Properties predicted by machine learning for materials that may not exist

ML-r²SCAN with HSE06's shift run on amorphous Ge38Te47S15 (remark: a learned potential made the glass; this method failed a lab check) finished: estimated Tauc gap = 0.6 eV
ML-r²SCAN with HSE06's shift run on (ZrO2)0.73(SiO2)0.17(HfO2)0.1 glass (remark: a learned potential made the glass; this method failed a lab check) finished: estimated Tauc gap = 5.2 eV
ML-r²SCAN with HSE06's shift run on Ge32As8Se60 glass (remark: a learned potential made the glass; this method failed a lab check) finished: estimated Tauc gap = 1.4 eV
ML-r²SCAN with HSE06's shift run on Ga25Ge21Se54 glass (remark: a learned potential made the glass; this method failed a lab check) finished: estimated Tauc gap = 1.3 eV